Estimates for ideal, clean interfaces

ML-r2SCAN+rVV10 run on Nb2GaC(0001)/Ti6Ge5(010) stack finished: work of separation = 4.2 J/m^2
ML-r2SCAN+rVV10 run on Ta5B6(010)/TiSi(001) stack finished: work of separation = 3.9 J/m^2
ML-r2SCAN+rVV10 run on Zr3GeO8(101)/Ba2ZnAs2(010) stack finished: work of separation = 1.2 J/m^2
ML-r2SCAN+rVV10 run on NiSi2(110)/SrMg(110) stack finished: work of separation = 1.9 J/m^2